Estimates, from a fitted model

For the model, MgNiSb gets an ML-estimated thermal conductivity of 0.77 W/(cm K).
For the model, KSiOCl₂ gets an ML-estimated thermal conductivity of 0.134 W/(cm K).
For the model, rubidium silver bismuth chloride (Rb₂AgBiCl₆) gets an ML-estimated thermal conductivity of 0.00488 W/(cm K).
For the model, Ag₂SrBaSb₂ gets an ML-estimated thermal conductivity of 0.0140 W/(cm K).
For the model, Sr3Cu3MnSi3S14 gets an ML-estimated thermal conductivity of 0.00121 W/(cm K).
For the model, Nb₀.₅₉Ta₀.₄₁S₂ (R3m) gets an ML-estimated thermal conductivity of 0.073 W/(cm K).
For the model, N2O14Se3 gets an ML-estimated thermal conductivity of 0.0182 W/(cm K).
For the model, Dy₅.₆IrCd₇.₄ gets an ML-estimated thermal conductivity of 0.092 W/(cm K).
For the model, ZnCu₂La₂ (Immm) gets an ML-estimated thermal conductivity of 0.087 W/(cm K).
For the model, FeLiS₂ gets an ML-estimated thermal conductivity of 0.093 W/(cm K).
For the model, Ho₁.₉₇Ni₀.₀₃O₃ gets an ML-estimated thermal conductivity of 0.109 W/(cm K).
For the model, PbCu₂Sc gets an ML-estimated thermal conductivity of 0.258 W/(cm K).